Surrogate-model predictions for possibly hypothetical materials.

1. Cd2SnBi2O7 (P21/m), (011) surface: ML-r2SCAN surface energy per unit area 0.65 J m⁻²
2. BaMg2As2(10-11) on Sb2Se3(101): ML-r2SCAN+rVV10 with HSE06 band edges hole barrier from BaMg2As2 into Sb2Se3 0.94 eV
3. LiLa2NbO6 (R3m): ML-r2SCAN+U incompressibility 114 GPa
4. V(110)/SnO(001) (litharge type) stack: ML-r2SCAN+rVV10 with HSE06 band edges n-SBH -0.15 eV